# ML estimates for known or invented materials (not first-principles results)

With ML-r2SCAN, we obtain for Ba6La12Zn9Si5Rh3 in Immm a colour CIELAB (L*) of 77.2.

With ML-r2SCAN with HSE06 band edges, we obtain for Ta3B4 on GaN(000-1) (remark: this method failed a lab check) a hole barrier of 2.62 eV.

With ML-r2SCAN, we obtain for CaHfRu2 in Fm-3m a wavelength (dip in reflectance) of 466 nm.

With ML-r2SCAN0, of the electrons alone, at long wavelengths, we obtain for Zn2HfO4 in P4122 a birefringence of 0.003.

Calculations on Sr2ZnIn2 in C2/m with ML-r2SCAN yield a cohesive energy of 2.43 eV/atom.

With ML-r2SCAN, we obtain for TaCa4P2 in Cc a mean sound speed of 3.04 km/s.

Calculations on SmIr2Ge2 in P4/nmm with ML-r2SCAN yield an elastic constant (C13) of 140 GPa.

With ML-r2SCAN+rVV10, we obtain for Fm-3m TaN(100) with a P63/mmc PtSn(10-10) overlayer a contact potential of 1.40 eV.